Q: What does ML-HSE06 + spin-orbit coupling give for the In0.25Ga0.75As0.125Sb0.875/AlGaSb (68.75% Al) heterojunction, strained to InP (001) (remark: this method failed a lab check)?
A: The hole barrier from the first layer into the second is 0.30 eV.

Task: estimate the ML-r²SCAN result for TaV4Ni2PdW3 [Pmmm].
Answer: formation energy -0.12 eV/atom

Q: What does ML-r²SCAN give for a-Zr-P-B-Mg-O (cation ratio Zr:P:B:Mg = 54:19:15:12) (remark: a learned potential made the glass)?
A: The static dielectric constant is 13.9.

Q: What does ML-RPBE give for the CeNi2SnS5(001) surface [P21, #4]?
A: The adsorption energy of H by RPBE is -0.08 eV.

Task: estimate the ML-r2SCAN+rVV10 result for a Ta2Se contact to single-layer SnS2.
Answer: unrelaxed work of separation 0.38 J/m²

Task: estimate the ML-r2SCAN+rVV10 with HSE06 band edges result for the interface between Nb(110) and MgAl2O4(001).
Answer: electron barrier 2.55 eV

Task: estimate the ML model of a learned potential result for a-Si-Al-La-O (cation ratio Si:Al:La = 75:19:6).
Answer: density 2.52 g/cm³

Task: estimate the ML-r²SCAN result for TlBeAl5O10 [P21/c, #14].
Answer: formation energy -2.86 eV/atom

Task: estimate the ML-HSE06 + spin-orbit coupling result for In0.375Al0.625As/Hg0.375Mg0.625Se on InP(001) (remark: this method failed a lab check).
Answer: hole barrier from the first layer into the second 0.68 eV

Task: estimate the ML-r²SCAN result for Na and Nb on each other's sites in NaNb3N4 [P63/mmc] (charge: 0).
Answer: energy to exchange two nearby atoms 3.39 eV

Task: estimate the ML-r2SCAN+rVV10 with HSE06 band edges result for the interface between Mo(110) and Ta2O5(100).
Answer: electron barrier 1.03 eV

Task: estimate the ML model of a dielectric-dependent hybrid + spin-orbit coupling result for SrSn0.5Ge0.5O3/CaHf0.75Sn0.25O3 on KNbO3(001) (remark: this method failed a lab check).
Answer: electron barrier from the first layer into the second 3.24 eV

Q: What does ML-r²SCAN give for amorphous cobalt-iron-hafnium-boron alloy (52 at.% Co, 27 at.% Fe, 8 at.% Hf and 13 at.% B) (remark: a learned potential made the glass)?
A: The formation energy is -0.02 eV/atom.

Q: What does ML-r2SCAN+rVV10 give for the TiNb2As2Te2(10-13) surface [P-3m1, #164]?
A: The surface energy is 0.92 J/m2.

Task: estimate the ML-r2SCAN with HSE06 band edges result for silicon-site gallium (GaSi) in AgCuCdSiSe4 [I-4, #82] (under the most favorable growth conditions for the defect) (remark: further charges may be stable).
Answer: formation energy with Fermi level in mid gap 0.36 eV

Task: estimate the ML-r2SCAN with HSE06 band edges result for sulfur-site nitrogen (NS) in SrGaAlS4 [P4/nbm, #125] (remark: further charges may be stable).
Answer: transition level above valence band (0/-1) 1.46 eV

Task: estimate the ML-HSE06 + spin-orbit coupling result for the In0.1875Al0.3125Ga0.5P/SiGe (59.375% Ge) heterojunction, strained to ZnSe0.9375Te0.0625 (110) (remark: this method failed a lab check).
Answer: electron barrier from the first layer into the second -0.25 eV

Q: What does ML-r²SCAN give for Ca2NiAg2As6Pd3 [C2/m, #12]?
A: The plasma frequency is 3.49 eV.

Task: estimate the ML-r2SCAN+U+rVV10 result for RbInUCl6 [P-31c, #163].
Answer: hole mass 6.0 m_e

Task: estimate the ML-r2SCAN+rVV10 result for a-Si34.2La1.4O52.2N12.2 (remark: a learned potential made the glass).
Answer: density 2.60 g/cm³

Task: estimate the ML-r²SCAN result for a crystalline Ir3MoC4/a-ZrO2 gate stack, with 7 O/nm² at the interface (remark: a learned potential made the glass; this method failed a lab check).
Answer: effective work function 4.64 eV

Q: What does ML-r2SCAN with HSE06's shift give for amorphous silver-niobium-selenium (10 at.% Ag, 4 at.% Nb and 86 at.% Se) (remark: a learned potential made the glass; this method failed a lab check)?
A: The estimated Tauc gap is 0.96 eV.

Q: What does an ML model of a dielectric-dependent hybrid + spin-orbit coupling give for the β-(In0.25Ga0.75)2O3/β-(In0.125Ga0.875)2O3 heterojunction, strained to β-In0.25Ga1.75O3 (010) (remark: this method failed a lab check)?
A: The electron barrier from the first layer into the second is 0.22 eV.

Task: estimate the ML-r2SCAN+rVV10 result for the interface between Ba(110) and NbO(110) (remark: this method failed a lab check).
Answer: work of separation 1.92 J/m²